Read every value below as a machine-learned estimate of what the stated method would give, not as a calculation or measurement. Some random noise has been added.

System: a cluster of one Ga and three In substituted next to a vacancy in Si (Fd-3m); functional: ML-HSE06; overall cluster binding energy (all species neutral, positive when more stable than the fully separated parts): about 6.65 eV.
Note on Pd(111) on Pt-ended PtCoO2(0001) (delafossite structure) with O at an areal density of 8.3 nm^-2 trapped beneath the film (remark: not checked against measurements): relaxed adhesion energy (work per area to split the interface, minimized over which surface keeps the impurity) with ML-r2SCAN is 2.60 J/m2.
Result for a layer of W(110) on a substrate of rock salt-type TiC(110) with Si at an areal density of 7.6 nm^-2 sandwiched between them (remark: not checked against measurements), ML-r2SCAN level, interfacial work of separation (both surfaces relaxed, impurity retained by the one that binds it more strongly): about 3.19 J/m2.
The entry for the 1NN complex of substitutional Zn on the Ge site with an interstitial Pt atom in germanium records the ML-HSE06 neutral-pair binding energy as about 1.7 eV.
Evaluating the bulk-to-interface segregation energy for an extra N atom between lattice sites at the interface of Nb (bcc) on Si(001) (remark: an idealized interface) with ML-r2SCAN gives about -2.50 eV.
The ML-r2SCAN number for the bulk-to-interface segregation energy of Sb on a host lattice site at the interface between Er and Si(001) (remark: an idealized interface) is -1.7 eV.
Modelling a film of In(101) on VC(001) (rock salt structure) with 7.0e14 atoms/cm² of H at the interface (remark: not checked against measurements) with ML-r2SCAN, one finds that the work of separation is 0.2 J/m².
Estimated interfacial segregation energy for the Ti interstitial placed at the CuTe (relaxed from COD 1526237)-on-Si(001) interface (remark: an idealized interface) (ML-r2SCAN): about -0.8 eV.
ML-r2SCAN predicts the interfacial segregation energy (energy at the preferred interface site, taking the semiconductor interior as zero) for C on the Si sublattice at the boundary between SiGe(110) and a film of Au (remark: an idealized interface) to be 0.1 eV.
For the Pt(001)/IrO2(110) (rutile structure) interface after the addition of 5.0e14 atoms/cm² of B (remark: not checked against measurements), the relaxed work of separation expected from ML-r2SCAN is 1.86 J/m2.
Evaluating the relaxed work of separation (impurity left on the energetically preferred surface) for an overlayer of Be(0001) on Ti-ended TiB2(0001) (aluminium diboride structure) with 6.3 C atoms per square nanometre at the buried interface (remark: not checked against measurements) with ML-r2SCAN gives 4.6 J/m2.
Modelling substitutional Sn on the Si site at an interface site in the amorphous Ti0.8Si0.2O2/SiGe(001) stack (remark: an idealized interface; a learned potential made the glass) with ML-r2SCAN, one finds that the segregation energy per dopant atom is 0.3 eV.
